Machine-learning estimates, not calculations

[ML-predicted r2SCAN+rVV10] P63/mmc Ru(10-10) on R-3 In6WO12(11-20) (remark: this method failed a lab check: work of separation): work of separation = 1.8 J/m²
[ML-predicted r2SCAN+rVV10] SrTl(110) on top of Ag(111): work of separation = 1.64 J/m²
[ML-predicted r2SCAN+rVV10] Ti(0001)/B-type pentoxide-type Nb2O5(110) (remark: this method failed a lab check: a work of adhesion's change between two substrates): work of separation = 3.85 J/m²
[ML-predicted r2SCAN+rVV10] Pnnm Zr2Se(100) on Pnma Ni2Ge(100): work of separation = 2.09 J/m²
[ML-predicted r2SCAN+rVV10] HfB2(10-11) on top of BaCeO3(001) (remark: this method failed a lab check: work of separation): work of separation = 2.12 J/m²
[ML-predicted r2SCAN+rVV10] ThSe(100) on top of MgSc2S4(110) (remark: this method failed a lab check: work of separation): work of separation = 0.88 J/m²
[ML-predicted r2SCAN+rVV10] NbIr(110) on top of NdGa2(10-12): work of separation = 3.34 J/m²
[ML-predicted r2SCAN+rVV10] YbIn(111) on top of YH2(111): work of separation = 1.55 J/m²
[ML-predicted r2SCAN+rVV10] TlBr(100) on top of AgAlSe2(101): work of separation = 0.39 J/m²
[ML-predicted r2SCAN+rVV10] RuAl(110) on top of In(101): work of separation = 2.6 J/m²
[ML-predicted r2SCAN+rVV10] PtTe2(0001) on top of Ta2Te3(20-1): work of separation = 0.32 J/m²
[ML-predicted r2SCAN+rVV10] MoSi2(101) on top of Hf2Si(101): work of separation = 3.85 J/m²
[ML-predicted r2SCAN+rVV10] FePd(001) on top of AgAlSe2(101) (remark: this method failed a lab check: work of separation): work of separation = 1.8 J/m²
[ML-predicted r2SCAN+rVV10] HfW2(111) on top of MoSi2(110): work of separation = 4.9 J/m²
[ML-predicted r2SCAN+rVV10] Co2MnAl(111) on top of PtSi(101): work of separation = 3.96 J/m²
[ML-predicted r2SCAN+rVV10] Os(0001)/rock salt-type NaCl(110) (remark: this method failed a lab check: a work of adhesion's change between two substrates): work of separation = 0.61 J/m²
[ML-predicted r2SCAN+rVV10] SrTl(110) on top of RuSb2(010) (remark: this method failed a lab check: work of separation): work of separation = 1.46 J/m²
[ML-predicted r2SCAN+rVV10] Bi(01-12) on top of Nb4AlC3(0001): work of separation = 2.94 J/m²
[ML-predicted r2SCAN+rVV10] TlI(001) on top of AuI(001): work of separation = 0.21 J/m²
[ML-predicted r2SCAN+rVV10] I4/mmm NbPd3(001) on F-43m BeTe(100) (remark: this method failed a lab check: work of separation): work of separation = 2.66 J/m²
[ML-predicted r2SCAN+rVV10] P6222 NbGe2(0001) on C2/m Pt3Si(11-1): work of separation = 3.3 J/m²
[ML-predicted r2SCAN+rVV10] Nb3Ge(100) on top of TbZn(110): work of separation = 3.12 J/m²
[ML-predicted r2SCAN+rVV10] Hf2Te(100) on top of Ti3Se4(10-10): work of separation = 1.79 J/m²
[ML-predicted r2SCAN+rVV10] Pt5Se4(001) on top of NaLuS2(10-14) (remark: this method failed a lab check: work of separation): work of separation = 0.73 J/m²
[ML-predicted r2SCAN+rVV10] ZrB2(11-20) on top of LuRh2(110): work of separation = 4.64 J/m²
[ML-predicted r2SCAN+rVV10] Y2C(10-14) on top of Mo(110): work of separation = 2.86 J/m²
[ML-predicted r2SCAN+rVV10] P63/mmc AuSn(10-10) on I4/mmm Sr2ZnN2(001) (remark: this method failed a lab check: work of separation): work of separation = 0.87 J/m²
[ML-predicted r2SCAN+rVV10] Pnma LaInO3(100) on Fm-3m Li2S(110): work of separation = 1.24 J/m²
[ML-predicted r2SCAN+rVV10] TaRu(101) on top of cubic GeTe(100) (remark: this method failed a lab check: work of separation): work of separation = 2.45 J/m²
[ML-predicted r2SCAN+rVV10] YH2(111) on top of Cu3Sn(100): work of separation = 1.63 J/m²
[ML-predicted r2SCAN+rVV10] Ti3AlN(100) on top of LiF(100) (remark: this method failed a lab check: work of separation): work of separation = 1.13 J/m²
[ML-predicted r2SCAN+rVV10] tetragonal MoO2(001) on top of Nb2Se(001): work of separation = 1.56 J/m²